Estimated by a model fitted to DFT

W-terminated W₂B(001) (CuAl2 type)/Pt(111) interface
functional: estimated r2SCAN+rVV10
remark: this method has passed no lab check, and failed one on pairs that react
work of separation: 6.25 J/m²

Fd-3m YNi2(110) on P41212 SiO2(001)
functional: estimated r2SCAN+rVV10
remark: this method failed a lab check: work of separation
work of separation: 2.63 J/m²

Al₂O₃(100) (β-gallia structure)/Mg(0001) interface
functional: estimated r2SCAN+rVV10
remark: this method failed a lab check: a work of adhesion's change between two substrates
work of separation: 0.33 J/m²

Pm-3m YMg(111) on Pm-3m LaMg(111)
functional: estimated r2SCAN+rVV10
work of separation: 2.35 J/m²

Pm-3m HfRu(100) on Cmcm NiB(010)
functional: estimated r2SCAN+rVV10
work of separation: 4.2 J/m²

film of Pb₃O₄(100) [Pbam] on ScAlN₂(110) [Pmc2₁] [wurtzite (10-10)]
functional: estimated r2SCAN+rVV10
work of separation: 1.73 J/m²

film of NaBr(100) [Fm3̄m] on BaTiO₃(010) [Amm2]
functional: estimated r2SCAN+rVV10
work of separation: 0.43 J/m²

film of TiAlN₂(001) [P4/mmm] [rock salt (100)] on Sr₃Sn₂O₇(100) [Cmcm]
functional: estimated r2SCAN+rVV10
remark: this method failed a lab check: work of separation
work of separation: 1.9 J/m²

film of LaSn₃(110) [Pm3̄m] on CaF₂(110) [Fm3̄m]
functional: estimated r2SCAN+rVV10
remark: this method failed a lab check: work of separation
work of separation: 0.7 J/m²

film of LaS(100) [Fm3̄m] on KZnF₃(110) [Pm3̄m]
functional: estimated r2SCAN+rVV10
remark: this method failed a lab check: work of separation
work of separation: 1.07 J/m²

film of LaSn₃(111) [Pm3̄m] on MgGeP₂(100) [I4̄2d]
functional: estimated r2SCAN+rVV10
remark: this method failed a lab check: work of separation
work of separation: 1.24 J/m²

film of Ti₅Te₄(110) [I4/m] on TiSe(101̄0) [P6₃/mmc]
functional: estimated r2SCAN+rVV10
work of separation: 0.35 J/m²

ZrC(001) (rock salt type)/Sb(0001) interface
functional: estimated r2SCAN+rVV10
remark: this method has passed no lab check, and failed one on pairs that react
work of separation: 0.77 J/m²

film of TaN(101̄1) [P6̄m2] on Cu₂S(101) [P4₃2₁2]
functional: estimated r2SCAN+rVV10
remark: this method failed a lab check: work of separation
work of separation: 2.66 J/m²

film of PbBr₂(001) [Pnma] on CaMg₂N₂(0001) [P3̄m1]
functional: estimated r2SCAN+rVV10
work of separation: 0.56 J/m²

film of In(001) [I4/mmm] on FeAl₆(100) [Cmcm]
functional: estimated r2SCAN+rVV10
work of separation: 1.31 J/m²

film of ZrGe₂(010) [Cmcm] on ZrS(001) [P4/nmm]
functional: estimated r2SCAN+rVV10
work of separation: 1.51 J/m²

film of IrO₂(100) [P4₂/mnm] on CuMnAs(100) [P4/nmm]
functional: estimated r2SCAN+rVV10
work of separation: 3.17 J/m²

I-43d Y2C3(110) on R-3m NaLuS2(10-14)
functional: estimated r2SCAN+rVV10
remark: this method failed a lab check: work of separation
work of separation: 1.31 J/m²

film of Cu₂GeSe₃(010) [Cc] on NbRuSb(110) [F4̄3m]
functional: estimated r2SCAN+rVV10
work of separation: 1.79 J/m²

film of ScAlO₃(100) [Pnma] on BaTiO₃(010) [Amm2]
functional: estimated r2SCAN+rVV10
work of separation: 1.6 J/m²

film of TiO(001) [C2/m] on Zn(0001) [P6₃/mmc]
functional: estimated r2SCAN+rVV10
work of separation: 1.77 J/m²

film of Ni₃S₂(101̄1) [R32] on AgGaS₂(110) [I4̄2d]
functional: estimated r2SCAN+rVV10
remark: this method failed a lab check: work of separation
work of separation: 0.8 J/m²

film of LaOF(001) [P4/nmm] on GeTe(110) [Fm3̄m]
functional: estimated r2SCAN+rVV10
work of separation: 0.45 J/m²